compound  method  grain boundary segregation free energy [eV]
Pt in Rh at 500 K  ML-r2SCAN  -0.22
Rh in Al at 400 K  ML-r2SCAN  -0.52
Zn in the Pt matrix (T = 700 K)  ML-r2SCAN  0.02
Li in the Cu matrix (T = 750 K)  ML-r2SCAN  -0.23
O in Ru at 650 K  ML-r2SCAN  -1.45
N in the Pt matrix (T = 600 K)  ML-r2SCAN  -0.37
Ge in Ni at 800 K  ML-r2SCAN  -0.36
Ru in the Ti matrix (T = 900 K)  ML-r2SCAN  -0.53
Pb in the Ti matrix (T = 550 K)  ML-r2SCAN  -0.35
Zr in the Au matrix (T = 850 K)  ML-r2SCAN  -0.18
Hg in the Ni matrix (T = 550 K)  ML-r2SCAN  -0.81